Calculated results with some random noise added

2H-WSe2, H interstitial next to an extra, interstitial H atom; approximate HSE06; complex binding energy for total charge +2 -0.16 eV
bixbyite Y2O3, substitutional Hf on the Y site paired with a single Zr atom replacing Y at nearest-neighbour distance; approximate HSE06; binding energy (positive if they attract) (Fermi level at the conduction band's bottom) 0.14 eV
bixbyite In2O3 in Ia-3, complex of gallium substituting for indium and a Sn_In substitution; approximate HSE06; neutral binding energy -0.37 eV
HfZrO4 in Pc, Si-on-Hf substitution and an extra O atom between lattice sites side by side, an ordered alloy; approximate HSE06; 0/-2 level, VBM-referenced 2.39 eV
bulk 2H-MoS2, nearest-neighbor pair of Ti on the Mo site and a F atom occupying a S site; approximate HSE06; transition level above valence band (0/-1) 0.02 eV
beta-Si3N4, Si vacancy directly beside a single O atom replacing N; approximate HSE06 (remark: the host may rearrange around O_N–v_Si(+1); O_N–v_Si can rearrange into a lower defect; v_Si can rearrange into a lower defect); binding energy (positive if they attract) (O_N(+1) + v_Si(0) → O_N–v_Si(+1)) 1.64 eV
zinc-blende SiGe, 1NN complex of interstitial F with C on the Si sublattice, an ordered alloy; approximate HSE06 (remark: C_Si–F_i(+1) can rearrange into a lower defect; C_Si–F_i(-1) can rearrange into a lower defect); transition level for +1/-1 relative to the VBM 1.02 eV
wurtzite AlN, Ga on Al's site next to Sc on Al's site; approximate HSE06; binding energy of the neutral pair 0.24 eV